Estimates, from a fitted model

For each compound: ML-estimated enthalpy of formation [eV/atom]; ML-estimated Debye temperature [K]
Cs3Na(WO4)2: -2.34 200
AsRu3AuCS7: -0.28 258
germanium(II) oxide: -1.41 380
B2 CuLu: -0.24 251
KCaN: -0.49 337
K3BiCl6: -1.73 172
mercuric nitride: 0.44 140
Sm3Sr2H2I2Cl9: -2.29 194